Rough figures, taken from calculations and perturbed at random.

Next is Pnma GeS(100) on R-3m RbNdS2(0001) (remark: 4f levels left out), where approximate r2SCAN+rVV10 with HSE06 band edges puts the valence-band offset (film minus the substrate) at about -1.6 eV.
Within the approximate r2SCAN+rVV10 with HSE06 band edges approximation, the valence-band offset (film minus the substrate) for R-3m SrZrN2(10-14) on Pnma LaScO3(111) takes the value 2.24 eV.
Within the approximate r2SCAN+rVV10 with HSE06 band edges approximation, the valence-band offset (film minus the substrate) for C2/c Nb2O5(001) on Cmc21 K2Se3(110) takes the value about -3.51 eV.
In the case of a TeO3 (10-11)/Ba2PCl (10-14) junction, the valence-band offset (film minus the substrate) from approximate r2SCAN+rVV10 with HSE06 band edges is about -2.85 eV.
Turning to a cubic GaN (110)/NdGaO3 (001) junction (remark: 4f levels left out), the approximate r2SCAN+rVV10 with HSE06 band edges valence-band offset (film minus the substrate) amounts to 1.5 eV.
In approximate r2SCAN+rVV10 with HSE06 band edges, the valence-band offset (film minus the substrate) associated with a ZnIn2Se4 (100)/CdGeAs2 (100) junction is -0.37 eV.
Note that the approximate r2SCAN+rVV10 with HSE06 band edges valence-band offset (film minus the substrate) for a KNdS2 (0001)/MgB7 (011) junction (remark: 4f levels left out) is about 0.2 eV.
Evaluating the valence-band offset (film minus the substrate) for an AlInP2 (100) [zincblende (110)]/Si (100) junction with approximate r2SCAN+rVV10 with HSE06 band edges gives about -1.16 eV.
The valence-band offset (film minus the substrate) for a PbS (111)/GaGeTe (0001) junction, according to approximate r2SCAN+rVV10 with HSE06 band edges, is 0.2 eV.
The valence-band offset (film minus the substrate) that approximate r2SCAN+rVV10 with HSE06 band edges assigns to Pm-3m CsBr(110) on Fm-3m BaSe(100) is about -1.4 eV.
If approximate r2SCAN+rVV10 with HSE06 band edges is used for a GeAsSe (001)/AgYTe2 (001) junction, the resulting valence-band offset (film minus the substrate) is -1.20 eV.
Method: approximate r2SCAN+rVV10 with HSE06 band edges; property: valence-band offset (film minus the substrate); structure: a CaF2 (111)/In2Si2O7 (110) junction; value: about -1.9 eV.
What does approximate r2SCAN+rVV10 with HSE06 band edges give for the valence-band offset (film minus the substrate) of an InGaN2 (100) [wurtzite (11-20)]/SiB3 (110) junction? -0.20 eV.
